# Machine-learning estimates for real and hypothetical materials (not simulated directly)

[ML-HSE06 + SOC] ZnSe0.25Te0.75/In0.625Al0.375As on InP(001) (remark: this method failed a lab check): valence band offset of ZnSe0.25Te0.75 with respect to In0.625Al0.375As = 0.07 eV
[ML-HSE06 + SOC] InSb/In0.3125Al0.6875As0.5Sb0.5 on Al0.9375Ga0.0625Sb(001) (remark: this method failed a lab check): valence band offset of InSb with respect to In0.3125Al0.6875As0.5Sb0.5 = 0.73 eV
[ML-HSE06 + SOC] Hg0.375Zn0.625Te/Zn0.5625Mg0.4375Te on CdSe0.75Te0.25(001) (remark: this method failed a lab check): valence band offset of Hg0.375Zn0.625Te with respect to Zn0.5625Mg0.4375Te = 0.55 eV
[ML-HSE06 + SOC] Si0.25Ge0.75/Si0.53125Ge0.46875 on Si0.5Ge0.5(001) (remark: this method failed a lab check): valence band offset of Si0.25Ge0.75 with respect to Si0.53125Ge0.46875 = 0.28 eV
[ML-HSE06 + SOC] Al0.6875Ga0.3125Sb/In0.25Ga0.75As0.6875P0.3125 on GaSb(001) (remark: this method failed a lab check): valence band offset of Al0.6875Ga0.3125Sb with respect to In0.25Ga0.75As0.6875P0.3125 = 0.08 eV
[ML-HSE06 + SOC] ZnTe/Cd0.4375Mg0.5625Se on GaSb(110) (remark: this method failed a lab check): valence band offset of ZnTe with respect to Cd0.4375Mg0.5625Se = 1.27 eV
[ML-HSE06 + SOC] Ge0.875Sn0.125/In0.6875Al0.3125P on Ge(001) (remark: this method failed a lab check): valence band offset of Ge0.875Sn0.125 with respect to In0.6875Al0.3125P = 1.31 eV
[ML-HSE06 + SOC] In0.9375Al0.0625As/In0.125Ga0.875Sb on InP0.75Sb0.25(001) (remark: this method failed a lab check): valence band offset of In0.9375Al0.0625As with respect to In0.125Ga0.875Sb = -0.73 eV